Output of a DFT surrogate for real and hypothetical materials (not simulated directly):

compound, space group, method, result
CaAg6F12, P1, ML-r2SCAN, elastic stiffness C12 42 GPa
Bi4AsTe3, Cmmm, ML-r2SCAN+rVV10, Poisson's ratio 0.363